Surrogate-model predictions

monoclinic HfO2 (P21/c), interstitial N next to interstitial N by ML-HSE06 hybrid DFT => pair binding energy for N_i′′′ + N_i′ → (N_i–N_i)′′′′ (positive = bound) -0.04 eV
4H-silicon carbide, (B_Si–Cl_i) defect complex by estimated HSE06 hybrid DFT => pair binding energy for B_Si^{×} + Cl_i^{•} → (B_Si–Cl_i)^{•} (positive = bound) 1.59 eV